CaSe [Fm-3m], Gd on Ca's site; ML-r2SCAN+rVV10 with HSE06 band edges (remark: further charges may be stable; 4f levels left out); transition level above valence band (+1/0): 2.9 eV
MoNb on top of a-HfO<sub>2</sub>; ML-DFT-r2SCAN (remark: a learned potential made the glass); unrelaxed work of separation: 2.8 J/m²
RbBe<sub>2</sub>Al<sub>7</sub>V<sub>2</sub>O<sub>18</sub> [R-3m]; ML-DFT-HSE06; estimated band gap: 4.6 eV
Na<sub>2</sub>Y<sub>2</sub>HfSe<sub>6</sub> [C2/m]; ML-DFT-r2SCAN; hole mass: 0.7 m_e
Fm-3m Yb(110) on Pnma NiSi(001), fit 2; ML-r2SCAN+rVV10 (remark: this method failed a lab check); work of separation: 3.0 J/m²
BaAgAlSn<sub>2</sub> [I-4m2]; ML-DFT-r2SCAN; plasma frequency: 2.8 eV
Tm<sub>3</sub>ScS<sub>6</sub> [C2/m], temperature: 300; ML-r2SCAN+rVV10; mean lattice thermal conductivity with one isotope of each element at 300 K by the Boltzmann equation in r2SCAN: 5 W/(m K)
YGaGeO5 [Pbam], neutral O vacancy, O-rich; ML-DFT-r2SCAN; formation energy: 4.7 eV
Cu<sub>5</sub>Zn<sub>2</sub>Al<sub>2</sub> [C2/m]; ML-DFT-r2SCAN; formation energy: -0.1 eV/atom
junction between InGaP (50% In) and InGaP (81.25% In), coherently strained to (001)-oriented AlAs; ML-HSE06 + spin-orbit coupling (remark: this method failed a lab check); electron barrier from the first layer into the second: -0.3 eV
junction between β-AlGaO<sub>3</sub> and β-Al<sub>0.75</sub>In<sub>0.25</sub>GaO<sub>3</sub>, coherently strained to (001)-oriented β-AlGaO<sub>3</sub>; an ML model of a dielectric-dependent hybrid + spin-orbit coupling (remark: this method failed a lab check); electron barrier from the first layer into the second: -0.6 eV
non-crystalline Ge<sub>12</sub>Si<sub>15</sub>Te<sub>73</sub>; ML-r2SCAN+D3 (remark: a learned potential made the glass); formation energy: 0.1 eV/atom
TlCuHfS<sub>3</sub> [Pnma]; ML-r2SCAN+rVV10; estimated band gap: 1.0 eV
strontium hydride bromide (001) covered by hexagonal silicon nitride (10-10); ML-r2SCAN+rVV10 (remark: this method failed a lab check); work of separation: 0.4 J/m²
CuVO(WO<sub>3</sub>)<sub>2</sub> [P2<sub>1</sub>/c]; ML-DFT-HSE06; electronic permittivity: 7.7
Ga<sub>3</sub>PSe<sub>3</sub> [C222<sub>1</sub>]; ML-DFT-HSE06; estimated band gap: 1.9 eV
junction between tin and ZnCdS (62.5% Zn), coherently strained to (110)-oriented Ge; ML-HSE06 + spin-orbit coupling (remark: this method failed a lab check); hole barrier from the first layer into the second: 2.1 eV
La<sub>2</sub>Lu<sub>2</sub>Se [P4/mmm]; ML-r2SCAN+rVV10; formation energy: -0.8 eV/atom
non-crystalline 46La<sub>2</sub>O<sub>3</sub>-27.7ZrO<sub>2</sub>-26.3SiO<sub>2</sub> (mol%); ML-r2SCAN with HSE06's shift (remark: a learned potential made the glass; this method failed a lab check); estimated Tauc gap: 5.4 eV
MgCdTe<sub>2</sub> (11-20) surface [R3m], from the bulk band edges; ML-r2SCAN+rVV10; ionization energy: 5.8 eV
AlCl3 (aluminium trichloride) [#167], Vac_Al defect, in the growth that favours it most; ML-r2SCAN with HSE06 band edges (remark: further charges may be stable); formation energy with Fermi level in mid gap: 2.6 eV
K2Ti6O13 [C2/m]; ML-r2SCANh; static dielectric constant: 31
B2H8N4O3 [Pbam]; ML-r2SCAN+rVV10; hole mass: 5 m_e
indium phosphide (001) with a ScCu<sub>2</sub>Ga overlayer; ML-r2SCAN with HSE06 band edges (remark: this method failed a lab check); electron barrier: 0.1 eV